Estimates for ideal, clean interfaces

ML-r2SCAN+rVV10 gives body-centered cubic Mo(110)/monoclinic Ga4GeO8(20-1) (remark: this method failed a lab check: work of separation) a work of separation of 1.1 J/m².
ML-r2SCAN+rVV10 predicts that Fm-3m PtSn2(111) on P-3m1 Ag2F(01-11) has a work of separation of 1.2 J/m².
ML-r2SCAN+rVV10 predicts that hexagonal La(0001)/ε-ZnO2H2(010) (remark: this method failed a lab check: work of separation) has a work of separation of 1.9 J/m².
ML-r2SCAN+rVV10 gives hexagonal Na3Sb(0001)/monoclinic Te2O5(001) a work of separation of 1.6 J/m².
ML-r2SCAN+rVV10 gives Fm-3m Ir(111) on Fd-3m NdPt2(100) a work of separation of 3.8 J/m².
ML-r2SCAN+rVV10 gives hexagonal AuSn(0001)/C49 ZrSi2(010) a work of separation of 2.9 J/m².
ML-r2SCAN+rVV10 gives Pm-3m Ti3AlC(100) on P63/mmc PtSn(10-11) a work of separation of 3.7 J/m².
ML-r2SCAN+rVV10 predicts that α-Co2Si(001)/orthorhombic Cu2GeTe3(121) has a work of separation of 2.4 J/m².
ML-r2SCAN+rVV10 gives Fd-3m LuIr2(100) on Pm-3m TiRe(110) a work of separation of 4.9 J/m².
ML-r2SCAN+rVV10 gives orthorhombic YSi(010)/rhombohedral Th3N4(01-15) (remark: this method failed a lab check: work of separation) a work of separation of 1.3 J/m².
ML-r2SCAN+rVV10 gives cubic BeSe(110)/cubic ZnTe(100) a work of separation of 0.4 J/m².
ML-r2SCAN+rVV10 predicts that Fm-3m Al(111) on Fm-3m LaSb(100) has a work of separation of 1 J/m².
ML-r2SCAN+rVV10 gives hexagonal SrIn2P2(0001)/trigonal SnS2(0001) a work of separation of 0.7 J/m².
ML-r2SCAN+rVV10 gives Ga(010) on top of ZrSiO4(101) (remark: this method failed a lab check: a work of adhesion's change between two substrates) a work of separation of 1.2 J/m².
ML-r2SCAN+rVV10 predicts that P63/mcm Hf5Ge3(10-10) on Pnma PtSi(101) has a work of separation of 3.8 J/m².
ML-r2SCAN+rVV10 predicts that orthorhombic BaAg2(011)/triclinic Fe3Al2Si3(001) (remark: this method failed a lab check: work of separation) has a work of separation of 2 J/m².